Crystal	Space group	Theory	Plasma frequency [eV]
Zn$_{26}$Cu$_7$Pd$_3$Au$_6$	P4/m	ML-DFT (r2SCAN)	6.01
MgRhCuGa	Pmmm	ML-DFT (r2SCAN)	6.30
Ta$_4$C$_2$PS	P$\bar{6}$m2	ML-DFT (r2SCAN)	5.05
CaCu$_2$AgPdAu$_2$	R$\bar{3}$m	ML-DFT (r2SCAN)	5.47
YAu$_4$Al$_3$	P4/mmm	ML-DFT (r2SCAN)	6.25
Zr$_3$Ni$_2$Cu$_4$	P$\bar{6}$2m	ML-DFT (r2SCAN)	3.58
Y2Fe2Mg	P4/mbm	ML-DFT (r2SCAN)	2.45
Y$_2$Mg$_2$Ti$_6$SiTe$_3$	R$\bar{3}$m	ML-DFT (r2SCAN)	1.73